Estimates for ideal, clean interfaces

Compound & Functional & Separation work [J/m^2] \\
\hline
I4/mmm ZrAl3(001) on I4/mmm Pt2Si(112) & ML-predicted r²SCAN+rVV10 & 3.42 \\